ML-r2SCAN predicts that La6Zn2FeCo (R3m) has a least unscreened plasma energy over polarisations of 2.61 eV.
ML-r²SCAN+rVV10 gives SrLa2InN (P4/mmm) a least unscreened plasma energy over polarisations of 1.95 eV.
ML-r2SCAN gives PtCu2Zn (P4/mmm) a least unscreened plasma energy over polarisations of 5.35 eV.
ML-r2SCAN gives ZnCu10Al2 (Fmmm) a least unscreened plasma energy over polarisations of 7.02 eV.